# Surrogate-model predictions (not simulated directly)

With ML-r²SCAN+rVV10 with HSE06 band edges, we obtain for 4H SiC(10-10) covered by Pr(0001) (remark: this method failed a lab check; 4f levels left out) a ΦBn of 1.77 eV.
Calculations on Al6Ag4Ca [P-6m2] with ML-hybrid DFT (HSE06) yield an estimated VBM–CBM gap of 0.00 eV.
With ML-DFT (r2SCAN), we obtain for PdTlNa6 (1 1 0) [Pmmn] a work function φ of 2.57 eV.
Calculations on the diamond(100)/MgGa2 interface with ML-r²SCAN with HSE06 band edges (remark: this method failed a lab check) yield a ΦBn of 4.55 eV.
Calculations on C19H14Cl2O3 [P2_1] with ML-r²SCAN+rVV10 yield a CBM effective mass of 8.7 m₀.
Calculations on a neutral V_O center in Ge3CO3 [P2_1/m] (O-rich regime) with ML-DFT (r2SCAN) yield an E_f of 3.72 eV.
Calculations on Y3Fe4Ge2Mn4 [Cmmm] with ML-DFT (r2SCAN) yield a K0 of 88 GPa.
With ML-r²SCAN+rVV10 with HSE06 band edges, we obtain for Sn(100) deposited on Hf-terminated SrHfO3(010) a ΦBn of 2.28 eV.
With ML-r²SCAN+rVV10 on a learned potential's paths, we obtain for Se diffusion via vacancies in Ni3Fe4ThSe12S4 [Pmmn] (ion charge: -2, path: the easiest) a migration energy barrier of 1.01 eV.
With ML-r²SCAN+rVV10 with HSE06 band edges, we obtain for Sb(0001) on BaO(001) (rock salt structure) a ΦBn of 2.17 eV.
With ML-DFT (r2SCAN), we obtain for InNi2Ba [P4/mmm] an estimated VBM–CBM gap of 0.00 eV.
With ML-DFT (r2SCAN), we obtain for a neutral V_N center in WHfMn2N4 [Pmmn] (N-rich regime) an E_f of 1.91 eV.
With ML-DFT (r2SCAN), we obtain for amorphous Ir72Al28 oxynitride with 13% N (remark: a learned potential made the glass) an estimated bandgap with tail states of 2.39 eV.
With ML-DFT (r2SCAN), we obtain for Os3CoGd2Ge4 [P-4m2] an estimated VBM–CBM gap of 0.00 eV.
Calculations on the (-121) surface of Nb4Bi4C7O9 [P1] with ML-DFT (r2SCAN) yield a CH3 adsorption energy (r2SCAN) of 0.11 eV.
Calculations on Mn7Ni2Mg7O16 [P-42m] with ML-r²SCAN+U and HSE06 yield an ε_inf of 3.99.
With ML-DFT (r2SCAN), we obtain for AlTi3Mg [Pm-3m] a bulk resistivity at room temperature of 67 μΩ·cm.
Calculations on a film of W3Nb on a-ZrO2 with ML-DFT (r2SCAN) (remark: a learned potential made the glass) yield an unrelaxed W_sep of 3.28 J/m2.
With ML-DFT (r2SCAN), we obtain for RhRuHf2 [P4/mmm] a shear modulus of 64 GPa.
Calculations on Si0.25Ge0.75/Ge0.90625Sn0.09375 on In0.125Ga0.875As(110) with ML-HSE06 + spin-orbit coupling (remark: this method failed a lab check) yield a valence-band edge of Si0.25Ge0.75 above that of Ge0.90625Sn0.09375 of -0.26 eV.
With ML-r²SCAN+rVV10, we obtain for Zn2PdBa8 [C2/m] a plasma frequency of 1.53 eV.
Calculations on BiNaGeS4 (1 0 0) [P4/nnc] (from the bulk band edges) with ML-hybrid DFT (HSE06) yield a VBM depth below vacuum of 6.82 eV.
With ML-r²SCAN+rVV10, we obtain for Co3Y8Gd4Te10At5 (1 1 0) [P1] a work function φ of 3.69 eV.
With ML-DFT (r2SCAN), we obtain for lithium metatantalate (1 0 3) [Pnma] a VBM depth below vacuum of 7.05 eV.
With ML-DFT (r2SCAN), we obtain for Hg18ZnHfBa2 [P3m1] a plasma frequency of 3.14 eV.
Calculations on amorphous ZrO2–SrO–HfO2 (66 mol% ZrO2, 20 mol% SrO, 14 mol% HfO2) with ML-r²SCAN+rVV10 (remark: a learned potential made the glass) yield a mass density of 5.75 g/cc.
With ML-r²SCAN+rVV10, we obtain for ordered Sr0.625Ca0.375Se [P-3m1] (calculated at 300 K) a lattice thermal conductivity κl in the absence of isotopic disorder of 7.8 W/m-K.
With ML-DFT (r2SCAN), we obtain for Mg11Zn2O13 [C2/m] a shear modulus of 124 GPa.
With ML-HSE06 + spin-orbit coupling, we obtain for AlAs0.1875P0.8125/In0.875Ga0.125P on Zn0.375Mg0.625S(110) (remark: this method failed a lab check) a conduction-band edge of In0.875Ga0.125P above that of AlAs0.1875P0.8125 of -0.02 eV.
Calculations on Sn(100) deposited on AlN(10−10) with ML-r²SCAN+rVV10 with HSE06 band edges yield a ΦBn of 2.64 eV.
With ML-hybrid DFT (HSE06), we obtain for Sr3ScRu2O9 [P63/mmc] an ε_inf of 6.25.
With ML-DFT (r2SCAN), we obtain for AgNi2Sr2 [Immm] a K0 of 53 GPa.